Learned estimates of DFT results.

We ran ML-r2SCAN and r2SCAN+rVV10 on CaBeTe2 (I-42d) and found that its n_max − n_min is 0.06.
We ran ML-r2SCAN on SRh5Pt6 (Immm) and found that its ΔEf with SOC is 0.0 eV per atom.
When Ba2Pt6BBi (R-3m) is calculated with ML-r2SCAN, the spectral extent of optical hyperbolicity is 0.00 eV.
When a Pm-3m YMg(100) contact to Pnma Cd2GeAs4(100) is calculated with ML-r2SCAN+rVV10 with HSE06 band edges (remark: this method failed a lab check), the hole Schottky barrier is 0.4 eV.
We ran ML-r2SCAN on the Fe-V-Rh compound Fe5VRh2 (P-4m2) and found that its imaginary part of the interband dielectric function at 3 eV is 20.
We ran ML-r2SCAN+U on LaSbNpO6 (P-31c) and found that its density of states effective mass of holes is 17 m₀.
When KAsF6 (Ia-3) is calculated with ML-r2SCAN+SOC, the conduction-electron spin splitting is 0 meV.
We ran ML-r2SCAN+rVV10 on CsTlCl2 (cesium thallium chloride) (R-3m) and found that its energy separation between the two lowest conduction bands is 1.5 eV.
When C5H8N4O3 (P2_1) is calculated with ML-r2SCAN, the R (below Eg) is 0.065.
We ran ML-r2SCAN+SOC on Ca3GaN3 (calcium gallium nitride) (P6_3/m) and found that its conduction-electron spin splitting is 0 meV.
When SrLuCdAsS2 (Cmcm) is calculated with ML-r2SCAN+rVV10, the cohesive energy is 4.5 eV per atom.
We ran ML-r2SCAN on ordered TiGe0.5Si1.5 (I4_1/a) and found that its ρλ along the worst axis is 27 ×10⁻¹⁶ Ω m².
We ran ML-r2SCAN+rVV10 shifted to the HSE06 gap on ordered SrBr1.5Cl0.5 (P-4m2) and found that its ideal solar cell efficiency for a 0.5 μm thick absorber with direct absorption only is 0 %.
When Fe3Si4GeRu21C7 (R-3m) is calculated with ML-r2SCAN, the current spin polarization is 6 %.
We ran ML-r2SCAN+rVV10 shifted to the HSE06 gap on C18H16CoAs6O2S2 (P-1) and found that its birefringence Δn at long wavelengths is 0.3.
We ran ML-r2SCAN on BaMg3Fe4O12 (barium magnesium iron oxide) (Pm-3m) and found that its ferromagnetic stabilization energy relative to the lowest competing magnetic order is 15 meV per magnetic atom.